Surrogate-model predictions

{"compound": "o-hafnium oxide", "space_group": "Pca2_1", "system": "complex of a Te substitutional on O and a C substitutional on O (TeO–CO)", "method": "estimated HSE06", "remark": "shallow levels aren't counted", "(8+/6+) level's depth below the conduction band minimum [eV]": 5.28}